crystal & functional & remark & threshold-voltage change (ΔV$_{TH}$) [V] \\
\hline
amorphous SiO$_2$–HfO$_2$ dielectric stack whose Mo–W–O interlayer contains 3.6×10¹⁴ cations per square centimetre (50% Mo and 50% W) & ML-r²SCAN & a learned potential made the glass; this method failed a lab check; the HfO2 is largely crystalline & -0.217 \\